# ML estimates for possibly hypothetical materials (not calculations)

ML-r2SCAN+rVV10 gives amorphous Ba49Si33Co18 oxide (remark: a learned potential made the glass) a mass density (ρ) of 4.66 g/cm^3.

ML-r²SCAN gives FrTlRhF6 (P312) a formation energy per atom of -2.12 eV atom⁻¹.

ML-r2SCAN+rVV10 gives ordered Mg0.5Cd0.5Se (I-42d) (temperature: 300) an isotopically pure average lattice thermal conductivity at 300 K (r2SCAN, BTE) of 5.7 W/mK.

ML-r2SCAN+rVV10 gives ordered Zr0.5Ti0.5S3 (Pm) a formation energy per atom of -1.30 eV atom⁻¹.

ML-r²SCAN predicts that the (10-11) surface of Li3P (P63/mmc) (from the bulk band edges) has a valence band maximum below the vacuum level of 3.03 eV.

ML-r2SCAN+rVV10 with HSE06 band edges predicts that a Sn antisite on the S site in tin disulfide (P-3m1) (remark: further charges may be stable) has an acceptor level (0/−) above Ev of 1.93 eV.

an ML model of the study of adsorption in HSE06+D4 (starting from r2SCAN's structures) gives the (0001) Zn5Si5Ag4Ru6 surface (P3) an OH adsorption energy (HSE06+D4) of 0.29 eV.

ML-r2SCAN+U gives ZrVNi6O10 (P4/m) a bulk modulus K of 193 GPa.

ML-HSE gives Pt3Sb4Te2 (P31m) a predicted band gap of 0.00 eV.

ML-r2SCAN+D3 predicts that melt-quenched amorphous As43Se32Si25 (remark: a learned potential made the glass) has a predicted electronic band gap ignoring tail states of 1.75 eV.

ML-r2SCAN+rVV10 with HSE06 band edges gives a cubic K2PtCl6(110)/monoclinic TaON(100) stack a valence band offset Ev(film) − Ev(substrate) of -0.77 eV.

ML-r2SCAN+rVV10 gives CaNiHf2C7 (P2) a predicted band gap of 0.00 eV.